# Approximate values from a learned model for known or invented materials (not simulated directly)

1. SrNdBO4 [P212121]: ML-r2SCAN specific heat capacity at constant volume c$_V$ (T = 298 K) 0.411 kJ/(kg K)
2. tetragonal K$_3$SnH$_5$Pt [#87]: ML-r2SCAN specific heat capacity at constant volume c$_V$ (T = 298 K) 0.381 kJ/(kg K)
3. rhombohedral BaSc$_3$(BO$_3$)$_4$ [#155]: ML-r2SCAN specific heat capacity at constant volume c$_V$ (T = 298 K) 0.655 kJ/(kg K)
4. tetragonal NiNbAs [#129]: ML-r2SCAN specific heat capacity at constant volume c$_V$ (T = 298 K) 0.307 kJ/(kg K)
5. cubic BaPd$_2$ [#227]: ML-r2SCAN specific heat capacity at constant volume c$_V$ (T = 298 K) 0.208 kJ/(kg K)
6. monoclinic Lu$_2$GeO$_5$ [#11]: ML-r2SCAN specific heat capacity at constant volume c$_V$ (T = 298 K) 0.306 kJ/(kg K)
7. beta-BiKP₂Se₆: ML-r²SCAN+rVV10 specific heat capacity at constant volume c$_V$ (T = 298 K) 0.293 kJ/(kg K)
8. orthorhombic Sc$_3$SbSe$_2$ [#71]: ML-r²SCAN+rVV10 specific heat capacity at constant volume c$_V$ (T = 298 K) 0.341 kJ/(kg K)
9. triclinic TmWO$_4$Cl [#2]: ML-r2SCAN specific heat capacity at constant volume c$_V$ (T = 298 K) 0.304 kJ/(kg K)
10. NaLi2BO3 [Pnma]: ML-r2SCAN specific heat capacity at constant volume c$_V$ (T = 298 K) 1.18 kJ/(kg K)
11. hexagonal Be$_2$CON$_2$ [#186]: ML-r²SCAN+rVV10 specific heat capacity at constant volume c$_V$ (T = 298 K) 1.00 kJ/(kg K)
12. tetragonal LiVBi$_6$S$_{17}$ [#136]: ML-r2SCAN specific heat capacity at constant volume c$_V$ (T = 298 K) 0.308 kJ/(kg K)
13. orthorhombic MgZnPdO$_4$ [#74]: ML-r²SCAN+U specific heat capacity at constant volume c$_V$ (T = 298 K) 0.495 kJ/(kg K)
14. cubic Cs$_2$NaTbI$_6$ [#225]: ML-r²SCAN+rVV10 specific heat capacity at constant volume c$_V$ (T = 298 K) 0.203 kJ/(kg K)
15. monoclinic HoO$_3$ [#12]: ML-r²SCAN+rVV10 specific heat capacity at constant volume c$_V$ (T = 298 K) 0.357 kJ/(kg K)
16. MnFe₂C [P6₃/mmc]: ML-r2SCAN specific heat capacity at constant volume c$_V$ (T = 298 K) 0.460 kJ/(kg K)
17. triclinic CdTcSn$_2$As$_4$ [#2]: ML-r²SCAN+rVV10 specific heat capacity at constant volume c$_V$ (T = 298 K) 0.252 kJ/(kg K)
18. tetragonal CrHf$_2$ [#140]: ML-r²SCAN+rVV10 specific heat capacity at constant volume c$_V$ (T = 298 K) 0.175 kJ/(kg K)
19. TbCu3Mg4O12 [Im-3]: ML-r²SCAN+U specific heat capacity at constant volume c$_V$ (T = 298 K) 0.565 kJ/(kg K)
20. cubic ZnAs$_2$ [#205]: ML-r2SCAN specific heat capacity at constant volume c$_V$ (T = 298 K) 0.330 kJ/(kg K)
21. orthorhombic Y$_2$Bi$_3$C$_2$ [#65]: ML-r2SCAN specific heat capacity at constant volume c$_V$ (T = 298 K) 0.186 kJ/(kg K)
22. rhombohedral Hf$_8$CN$_4$ [#166]: ML-r2SCAN specific heat capacity at constant volume c$_V$ (T = 298 K) 0.180 kJ/(kg K)
23. Al2AsP [P-4m2]: ML-r2SCAN specific heat capacity at constant volume c$_V$ (T = 298 K) 0.530 kJ/(kg K)
24. tetragonal SrDy$_6$O$_{10}$ [#125]: ML-r2SCAN specific heat capacity at constant volume c$_V$ (T = 298 K) 0.286 kJ/(kg K)